# Machine-learning estimates (not simulated directly)

[ML-DFT-r2SCAN] amorphous SiO2/HfO2 with a mixed-oxide dipole layer (75% Ba, 25% Tl) (remark: a learned potential made the glass; this method failed a lab check; the HfO2 is largely crystalline): threshold voltage shift ΔVth = -1.325 V
[ML-r2SCAN+rVV10] melt-quenched amorphous Ta0.58La0.29Si0.13O0.76N0.93 (remark: a learned potential made the glass): gravimetric density = 7.66 g/cm3